Surrogate-model predictions

ML-HSE06 gives the C_O-P_Al pair in α-Al2O3 (remark: shallow levels aren't counted) a position of the +6/+5 level above the VBM of 0.86 eV. ML-predicted HSE06 predicts that a complex of Cl in place of one N atom and In substituting for Ga in α-GaN has a binding energy with pair and constituents neutral of 0.25 eV. surrogate HSE06 predicts that a nearest-neighbor pair of a Si atom at an interstitial site and a H atom at an interstitial site in diamond cubic Si has a defect-pair binding energy for H_i(+1) + Si_i(0) → H_i–Si_i(+1) of 2.53 eV. ML-estimated r2SCAN predicts that Ga on Ni moving with a neighbouring V_Ni in orthorhombic NiSi has a migration barrier of 2.38 eV. surrogate HSE06 predicts that one Al atom in place of a host Si atom next to substitutional Pt on the Si site in 4H-SiC has a binding energy associated with Al_Si(-1) + Pt_Si(-1) → Al_Si–Pt_Si(-2) of -0.35 eV. ML-estimated HSE06 gives a complex of the Al_Si substitutional defect and the Na-on-Si substitution at nearest-neighbour separation in alpha-quartz SiO2 (P3221) a binding energy (positive if they attract) (Al_Si(-1) + Na_Si(-2) → Al_Si–Na_Si(-3)) of -0.99 eV. surrogate HSE06 gives a vacancy of Hf next to a vacancy of Hf in polar orthorhombic HfO2 a stabilization energy of the pair in v_Hf(-1) + v_Hf(0) → v_Hf–v_Hf(-1) of 1.49 eV. estimated HSE06 predicts that a complex of substitutional Si on the O sublattice and a Sn_Zn substitution in InGaZnO4 (P2/m) (an ordered alloy) has a fixed-charge binding energy (q = 0) of 2.32 eV.